compound  space group  method  result
SrSn₂Sb₂  P3̄m1  ML-r²SCAN+rVV10  Debye temperature T_D 205 K
ScPtAuIn  F4̄3m  ML-r2SCAN  abs. cross section per particle volume (small sphere in water, 700–1350 nm) 3.5 μm²/μm³
Cs₂Ba₂Ca₄ReO₁₁  P2₁  ML-r²SCAN+U  vibrational free energy at 200 K 33 meV atom⁻¹
AuGaBi  P4/nmm  ML-r2SCAN  reflectivity at the bottom of the spectral dip 71 %